These calculated values have been blurred a little, so none is exact

hexagonal La2O3 [P-3m1], Al on La's site next to interstitial O by approximate HSE06 (remark: the host may rearrange around Al_La–O_i(+2)) => (1+/2+) defect level above the top of the valence band 0.81 eV
alpha-Al2O3 [R-3c], Hf on Al's site next to N on O's site by approximate HSE06 => (0/1+) defect level above the top of the valence band 1.96 eV
HZO [Pc, #7], Al dopant on a Hf site, atomically ordered alloy by approximate HSE06 (remark: the host may rearrange around Al_Hf(+1)) => (0/1+) defect level above the top of the valence band 0.4 eV
wurtzite gallium nitride, complex of a S dopant on a N site and a vacancy on the Ga sublattice by approximate HSE06 (remark: S_N–v_Ga can rearrange into a lower defect) => (0/1+) defect level above the top of the valence band 1.48 eV
bixbyite In2O3 [Ia-3], Mo on In's site next to Zr on In's site by approximate HSE06 => (2+/3+) defect level above the top of the valence band 2.34 eV
c-boron nitride, complex of a C dopant on a N site and a vacancy on the N sublattice by approximate HSE06 (remark: C_N–v_N can rearrange into a lower defect) => (0/1+) defect level above the top of the valence band 0.86 eV
hafnium oxide [Pca2₁, #29], complex of a Zr dopant on a Hf site and an O self-interstitial by approximate HSE06 (remark: the host may rearrange around Zr_Hf–O_i(+2)) => (0/2+) defect level above the top of the valence band 0.85 eV
4H-silicon carbide, complex of a Ga dopant on a Si site and O at an interstitial site by approximate HSE06 => (0/1+) defect level above the top of the valence band 0.36 eV
beta-silicon nitride [P6₃/m, #176], complex of a Ti dopant on a Si site and H at an interstitial site by approximate HSE06 => (0/1+) defect level above the top of the valence band 3.04 eV
alpha-quartz silica [P3₂21, #154], complex of a F dopant on an O site and a Ge dopant on a Si site by approximate HSE06 => acceptor ionization energy (1−/0) 4.79 eV
beta-gallium oxide, complex of a Li dopant on a Ga site and a vacancy on the O sublattice by approximate HSE06 => (2−/0) defect level above the top of the valence band 3.25 eV
monoclinic ZrO2 [P21/c], C on O's site next to Si on Zr's site by approximate HSE06 => (2+/3+) defect level above the top of the valence band 2.66 eV
B1 magnesium oxide, vacancy on the Mg sublattice by approximate HSE06 => (0/1+) defect level above the top of the valence band 0.8 eV
hafnon (hafnium silicate), antisite Si on the Hf sublattice by approximate HSE06 => (2−/1−) defect level above the top of the valence band 4.81 eV
tetragonal SrTiO3 [I4/mcm], Mg on Ti's site by approximate HSE06 (remark: sensitive to the host's soft mode; the perfect host can distort, which the reference lacks; the host may rearrange around Mg_Ti(0)) => (2−/0) defect level above the top of the valence band 0.82 eV